Estimated by a model fitted to DFT

zinc-blende Si0.5Ge0.5, F_i-Sb_Si associate, long-range-ordered alloy by ML-HSE06 => binding energy of the complex (E_F at the VBM, > 0 is attractive) -0.32 eV
wurtzite beryllia in P63mc, Vac_O-Nb_Be associate by surrogate HSE06 (remark: shallow levels aren't counted) => (5+/4+) charge transition level above the VBM 1.3 eV
4H-silicon carbide in P63mc, Cu_i-Mg_Si associate by surrogate HSE06 (remark: shallow levels aren't counted) => (+/0) charge transition level above the VBM 0.29 eV
hexagonal La2O3 in P-3m1, Be on La's site next to C on O's site by estimated HSE06 => binding energy of the complex (Be_La⁻ + C_O⁰ → (Be_La-C_O)⁻, > 0 is attractive) 1.28 eV
quartz (silicon dioxide) in P3221, K_i-Cd_Si associate by surrogate HSE06 (remark: shallow levels aren't counted) => (+/0) charge transition level above the VBM 1.11 eV
ferroelectric orthorhombic hafnia, N_O-N_O associate by ML-predicted HSE06 => binding energy of the complex (neutral defects, > 0 is attractive) 1.35 eV
diamond cubic silicon, Fe_i-Zn_Si associate by ML-HSE06 => binding energy of the complex (E_F at midgap, > 0 is attractive) 1.3 eV
bixbyite indium(III) oxide in Ia-3, Zn_In-La_In associate by estimated HSE06 (remark: shallow levels aren't counted) => (+/0) charge transition level above the VBM 0.69 eV
monoclinic zirconium dioxide, C_i-Ge_Zr associate by surrogate HSE06 => binding energy of the complex (Ge_Zr⁰ + C_i²⁻ → (Ge_Zr-C_i)²⁻, > 0 is attractive) 1.41 eV
alpha-gallium(III) nitride, Ni_i-Ge_Ga associate by ML-HSE06 => binding energy of the complex (Ge_Ga⁺ + Ni_i⁺ → (Ge_Ga-Ni_i)²⁺, > 0 is attractive) -0.61 eV
C-type scandia, Li_i-Nb_Sc associate by ML-estimated HSE06 => binding energy of the complex (Nb_Sc⁻ + Li_i⁻ → (Nb_Sc-Li_i)²⁻, > 0 is attractive) 0.65 eV
zircon-type ZrSiO4 in I41/amd, diffusion of interstitial Pd, charge state 0 by estimated HSE06 => migration barrier 0.13 eV
fluorite-type calcium fluoride in Fm-3m, diffusion of interstitial As, charge state +1 by ML-predicted r²SCAN => migration barrier 1.13 eV
wurtzite aluminum nitride, Te_N-Fe_Al associate by ML-predicted HSE06 (remark: shallow levels aren't counted) => (3+/2+) charge transition level above the VBM 0.01 eV
zinc-blende gallium(III) arsenide in F-43m, Ti_Ga-Ta_Ga associate by ML-estimated HSE06 (remark: shallow levels aren't counted) => (2+/+) charge transition level above the VBM 0.44 eV
zinc-blende ZnS in F-43m, Vac_S-mediated Br_S diffusion, charge state +1 by ML-estimated r²SCAN => migration barrier 2.64 eV